Estimated by a model fitted to DFT

ML-HSE06 hybrid DFT predicts that Mg on Hf's site next to interstitial Li in HfO2 (Pca21) (remark: shallow levels aren't counted) has a (-/3-) defect level above the top of the valence band of 5.96 eV.
ML-estimated HSE06 hybrid DFT predicts that tungsten substituting for aluminum next to carbon substituting for aluminum in theta-alumina (remark: shallow levels aren't counted) has a (+/0) defect level above the top of the valence band of 4.06 eV.